These notes report only estimates from a machine-learned model of what the named methods would give, not calculations or measurements. Some random noise has been added.

When TiO2(110) (rutile structure) covered first with 3.5 atoms/nm² of H and then with Ag(111) (remark: this method failed a lab check: a work of adhesion's change between two substrates) is treated with ML-r2SCAN+rVV10, the relaxed work of separation (cost per unit area of detaching the film, with the impurity on the more favourable face) is 0.7 J/m2.
In the ML-r2SCAN description of Re(0001) on rock salt-type TiC(110) with 1.1e15 H atoms per square centimetre between them (remark: not checked against measurements), the relaxed separation work is 3.3 J/m².
When Cu(111) deposited over an amount of Cl equivalent to 0.46 ML on Hf-ended HfB2(0001) (aluminium diboride structure) (remark: this method has passed no lab check, and failed one on pairs that react) is treated with ML-r2SCAN+rVV10, the relaxed work of separation (impurity left on the energetically preferred surface) is 0.4 J/m².
For a system consisting of the Ag(001)/rock salt-type TiN(001) interface after the addition of N impurities at 2.5e14 cm⁻² (remark: not checked against measurements), the ML-r2SCAN film-substrate work of separation (including relaxation, with the impurity remaining on the surface where it is more stable) is 0.78 J/m2.
Going by ML-r2SCAN+rVV10, the relaxed work of separation (cost per unit area of detaching the film, with the impurity on the more favourable face) for the interface between Pt(111) and SrF2(110) (fluorite structure) containing Cr at 3/4 monolayer coverage (remark: this method failed a lab check: a work of adhesion's change between two substrates) should be 1.3 J/m2.
Within ML-r2SCAN, the relaxed film-substrate work of separation for Ta(110) on polar orthorhombic hafnia-type HfO2(110) with 0.89 ML of B where the two meet (remark: not checked against measurements) comes to about 1.3 J/m2.
The ML-r2SCAN data give the work of separation for the TiN(001)/MoSi2(001) (molybdenum disilicide structure) stack with an amount of C equivalent to 0.20 ML between the layers (remark: not checked against measurements) as 1.3 J/m².
For the interfacial work of separation (both surfaces relaxed, impurity retained by the one that binds it more strongly) of the Au(111)-on-rock salt-type KCl(001) interface carrying 12.9 atoms/nm² of C (remark: this method failed a lab check: a work of adhesion's change between two substrates), ML-r2SCAN+rVV10 yields 0.2 J/m2.
